Within ML-r2SCAN meta-GGA, amorphous Zn83Ge9Zr8 oxide (remark: a learned potential made the glass) is found to have a static relative permittivity of 13.